Estimates, from a fitted model

Columns: ML-estimated ionization energy [electron volts]; ML-estimated bulk modulus B [GPa]
Ga3SbAs4: 5.29, 63
K3Bi0.4Sb1.6I9: 6.02, 13
CdH5CCl3N2: 7.43, 14
CaMgTeF: 4.61, 50
RbSnCl3: 6.53, 17
In0.1Sn2.9N4: 5.79, 170
P0.99Te0.01: 5.26, 24
Cs2Cd2Sn3Br12: 6.37, 14
ZrS1.1Se0.9: 6.56, 37
ZrS0.11Se1.89: 6.24, 37
Ge2Se3: 5.75, 21
NdZr3SN3Cl4: 6.97, 57
LiPbIn2SN3: 5.74, 80
Ca2SrP2: 4.01, 42
Ca4Zn2IrN5: 2.92, 100
GaAu2H15C5Cl4: 6.68, 10
Sr4Sb2Mo3P2S8: 4.86, 51
Ga4Sn3: 4.88, 53
HgH5CCl3P2: 6.97, 11
EuAgSF: 4.69, 67
Cd0.1Be0.9Cl2: 9.16, 15
Zn2O: 5.93, 79
I4/mcm KYTe2: 5.09, 29
Pbcn CsRb2Cl3: 7.04, 16
KV2I9: 6.03, 11
Rb4Br3F19: 9.03, 14
Ag2Sn5Se5S2: 5.27, 37
KAlBr4: 7.84, 10
SrY2S4: 5.84, 68
Ca0.75Ba0.25AlO2F4: 8.39, 42
SrPtO3: 5.99, 150
Li2Sn2TeCl10: 7.50, 16